Properties predicted by machine learning for possibly hypothetical materials (not first-principles results):

At the ML-r2SCAN meta-GGA level, triclinic KNaMg₃O₄ in P1̄ shows a hole mass of 5.7 mₑ.
According to ML-r²SCAN+rVV10, tetragonal BaGaAlTe₄ in P4/nbm has a hole mass of 0.72 mₑ.
According to ML-r²SCAN+rVV10, CaHSbO4·2H2O in Cc has a hole mass of 10.8 mₑ.
According to ML-r²SCAN+rVV10, trigonal Ba₆Bi₃P in P3c1 has a hole mass of 1.62 mₑ.